# Values estimated by a neural network for possibly hypothetical materials

Mg2SeS (P-4m2) by ML-DFT-r2SCAN -> largest longitudinal e 0.30 C/m²
Mg2TiAg4GeSe8 (C2) by ML-DFT-r2SCAN -> largest longitudinal e 0.26 C/m²
PN2H (P212121) by ML-DFT-r2SCAN -> largest longitudinal e 0.20 C/m²
Cs2CaGeO4 (I-42m) by ML-DFT-r2SCAN -> largest longitudinal e 0.19 C/m²
Sr2BiVO6 (Cmc21) by ML-DFT-r2SCAN -> largest longitudinal e 0.14 C/m²
Cd3Ga12Ni3Te8S16 (C2) by ML-r2SCAN and HSE06 -> largest longitudinal e 0.22 C/m²
Ca2Zn2O2TeS (P3m1) by ML-DFT-r2SCAN -> largest longitudinal e 0.64 C/m²
Sc3CuSnS7 (P63) by ML-DFT-r2SCAN -> largest longitudinal e 0.68 C/m²
BiMg2SbO6 (R3) by ML-DFT-r2SCAN -> largest longitudinal e 0.58 C/m²
Nb2AuPt4Sb4 (I-42m) by ML-DFT-r2SCAN -> largest longitudinal e 0.18 C/m²
SiBIN4 (R3) by ML-DFT-r2SCAN -> largest longitudinal e 0.25 C/m²
ordered Mg0.5Zn0.5S (R3m) by ML-DFT-r2SCAN -> largest longitudinal e 0.28 C/m²
CsAu(IO3)4 (C2) by ML-r2SCAN and HSE06 -> largest longitudinal e 0.59 C/m²
BaCIrO6 (P312) by ML-r2SCAN and HSE06 -> largest longitudinal e 0.23 C/m²
ordered Mg0.5Zn0.5Se (P3m1) by ML-DFT-r2SCAN -> largest longitudinal e 0.28 C/m²
ZnMnAl4Te8 (C2) by ML-r2SCAN and HSE06 -> largest longitudinal e 0.06 C/m²
ordered GaAs0.75P0.25 (Pmm2) by ML-r2SCAN+rVV10 and r2SCAN -> largest longitudinal e 0.23 C/m²
SrAg2TiS4 (I222) by ML-DFT-r2SCAN -> largest longitudinal e 0.21 C/m²
Tb3Cu3Sb4 (I-43d) by ML-DFT-r2SCAN -> largest longitudinal e 0.81 C/m²
KIO3 (Fdd2) by ML-DFT-r2SCAN -> largest longitudinal e 1.02 C/m²
ordered SrZnHgTe0.5Se4.5 (I-42d) by ML-DFT-r2SCAN -> largest longitudinal e 0.29 C/m²
Cs3AcS3 (P213) by ML-r2SCAN+rVV10 and r2SCAN -> largest longitudinal e 0.13 C/m²
AgTlSeS (Cc) by ML-r2SCAN+rVV10 and r2SCAN -> largest longitudinal e 0.47 C/m²
NdAl3(YO3)4 (R32) by ML-DFT-r2SCAN -> largest longitudinal e 0.74 C/m²